These calculated values have been blurred a little, so none is exact

approximate DFT (r2SCAN) run on rutile GeO2 (P42/mnm, no. 136), Br_i diffusion, singly positive finished: migration energy barrier along the [0 0 1] direction = 0.74 eV
approximate DFT (r2SCAN) run on 3C-SiC (F-43m, no. 216), P_i diffusion, triply positive (remark: In r2SCAN a form with the displaced host atom further from the guest, or the host further rearranged, lies up to 0.5 eV below the lowest compact form) finished: migration barrier for 3D percolation = 1.63 eV
approximate DFT (r2SCAN) run on bulk 2H-WS2 (P63/mmc, no. 194), diffusion of sulfur-site chlorine via sulfur vacancies, singly positive (remark: At the highest saddle the closed shell isn't the lowest electronic state) finished: barrier to migration along, but not necessarily only along, [1 0 0] = 3.27 eV
approximate DFT (r2SCAN) run on θ-Al2O3 (C2/m, no. 12), Hf_i diffusion, doubly positive (remark: r2SCAN's barrier changed by +0.30 eV from the smaller supercell to the larger, so it may not be converged in the cell's size) finished: migration energy barrier along the [0 1 0] direction = 2.75 eV